Estimates for ideal, clean interfaces

We ran ML-predicted r²SCAN+rVV10 on Pm-3m PrMg(110) on Pm-3m LuPd(100) and found that its work of separation is 2.39 J m-2.
We ran ML-predicted r²SCAN+rVV10 on P63/mmc Co(0001) on P312 SrGeTeO6(0001) (remark: this method failed a lab check: work of separation) and found that its work of separation is 0.49 J m-2.
We ran ML-predicted r²SCAN+rVV10 on P63/mmc RhTe(10-10) on P21/c LaTaO4(001) (remark: this method failed a lab check: work of separation) and found that its work of separation is 0.42 J m-2.
When CsCl-type LiTl (110) on top of chalcopyrite CuBS2 (103) is calculated with ML-predicted r²SCAN+rVV10 (remark: this method failed a lab check: work of separation), the work of separation is 0.96 J m-2.